Estimates from a network trained on simulations for real and hypothetical materials.

We ran ML-r2SCAN on FeCo2Cu9 [P4/mmm] and found that its estimated energy band gap is 0.00 eV.
We ran ML-HSE06 on the Ge_In defect in InSb2S4Cl [C2/m] (remark: further charges may be stable) and found that its (+/0) defect level above the top of the valence band is 1.63 eV.
We ran an ML model of a dielectric-dependent hybrid+SOC on the La0.5Bi0.5Al0.25Sc0.75O3/PbSnO3 heterojunction on PrScO3(001) (remark: this method failed a lab check) and found that its conduction band offset ΔE_c (positive if lower in the first layer) is -0.79 eV.
We ran ML-r2SCAN+U on the neutral V_O defect in Ra5Ni3Ta4O18 [P3] (μ_O at the O-rich limit) and found that its E_f is 5.71 eV.
When C in W at 550 K is calculated with ML-r2SCAN, the Gibbs free energy of grain boundary segregation is -2.85 eV.
When Ag2Hf(IO3)6 [R-3] is calculated with ML-r2SCAN, the estimated energy band gap is 3.26 eV.
We ran ML-r2SCAN+rVV10 on Y5Te8 [I-4] and found that its ΔH_f is -1.56 eV per atom.
When a-SiO2/(Dy,Bi)O_x/a-HfO2 (Dy:Bi = 75:25 in the interlayer) is calculated with ML-r2SCAN (remark: a learned potential made the glass; this method failed a lab check; the HfO2 is largely crystalline), the threshold voltage shift is -0.522 V.
We ran ML-r2SCAN on SrAl2Si2O8 [C2/c] and found that its average electron effective mass is 0.48 mₑ.
We ran an ML model of the study of adsorption in HSE06 (starting from r2SCAN's structures) on a (21-34)-oriented Sc7YO12 surface [R-3] and found that its F adsorption energy (HSE06) is 0.01 eV.
We ran ML-r2SCAN+rVV10, from the Fermi surface on pyrite-type cobalt ditelluride and found that its mean plasma frequency is 2.42 eV.
We ran ML-r2SCAN+rVV10 on Na5Mg10In4AlSe20 [P2_1] and found that its estimated energy band gap is 2.42 eV.
When BaSi2O2N2 [R3m] is calculated with ML-r2SCAN and HSE06, the static relative permittivity is 11.5.
When Mg3ZrO4 [C2/m] is calculated with ML-r2SCAN+U, the average electron effective mass is 0.73 mₑ.
When BL VOF3 is calculated with ML-r2SCAN+rVV10 (remark: this method failed a lab check), the interlayer separation energy is 0.230 J m⁻².
We ran ML-r2SCAN on Sc3S2F2 [Cmmm] and found that its room-temperature resistivity is 55 μΩ cm.
When the Au–Ga exchange defect in TiAuGa [F-43m] (charge: 0) is calculated with ML-r2SCAN+rVV10, the swap energy ΔE_swap for two nearby atoms is 1.59 eV.
We ran ML-r2SCAN on a (0001)-oriented Ta2Ru4PtSn surface [R-3m] and found that its work function is 4.63 eV.
We ran ML-r2SCAN+rVV10 with HSE06 band edges on cubic ZnSe(110) on sulvanite-type Cu3TaTe4(110) and found that its valence band offset ΔE_v (positive if lower in the substrate) is -1.07 eV.
When the C_P defect in Ba2Zn2P2O [C2/m] (growth conditions giving the lowest defect formation energy) is calculated with ML-r2SCAN with HSE06 band edges (remark: further charges may be stable), the energy of defect formation with the Fermi level at the gap centre is 2.87 eV.
When glassy Al0.6Ti0.27Si0.13O1.7 is calculated with ML-r2SCAN with HSE06's shift (remark: a learned potential made the glass; this method failed a lab check), the estimated Tauc-plot optical bandgap is 4.38 eV.
We ran ML-r2SCAN+rVV10 with HSE06 band edges on single-layer MoS2 in contact with Zn(0001) (remark: this method failed a lab check) and found that its E_c − E_F at the interface is 0.37 eV.
When F on O's site in Li4UO5 [I4/m] is calculated with ML-r2SCAN with HSE06 band edges (remark: further charges may be stable), the (+/0) defect level above the top of the valence band is 2.59 eV.
When ThHfAlH2 [P6_3/mmc] is calculated with ML-r2SCAN, the shear modulus μ is 60 GPa.
We ran an ML model of the study of a defect (r2SCAN+rVV10, against HSE06's band edges) on the H_i defect in Sc3TiRh4BiTe3 [P-43m] (remark: further charges may be stable) and found that its defect formation energy (DFE) with E_F at the center of the band gap, under defect-favoring growth conditions is 1.73 eV.
We ran ML-r2SCAN+rVV10 with HSE06 band edges on an In(101)/LiCl(110) (rock salt structure) stack and found that its E_c − E_F at the interface is 3.70 eV.
We ran ML-r2SCAN on MgGaReN4 [Imma] and found that its shear modulus μ is 97 GPa.
When a Hf3Sn electrode on a-Al2O3 is calculated with ML-r2SCAN (remark: a learned potential made the glass; this method failed a lab check), the effective work function is 3.79 eV.
We ran an ML model of a dielectric-dependent hybrid+SOC on the SrSn0.5Zr0.5O3/Ag0.5K0.5TaO3 heterojunction on KTaO3(001) (remark: this method failed a lab check) and found that its conduction band offset ΔE_c (positive if lower in the first layer) is -2.51 eV.
When Ti2VOs [Fm-3m] is calculated with ML-r2SCAN, the shear modulus μ is 80 GPa.
When a-Ta0.69Al0.24Ti0.07O2.23 is calculated with ML-r2SCAN+rVV10 (remark: a learned potential made the glass), the energy of formation is -3.08 eV per atom.
When Ba4AsP2F11 [P-1] is calculated with ML-r2SCAN, the bulk modulus B_0 is 31.1 GPa.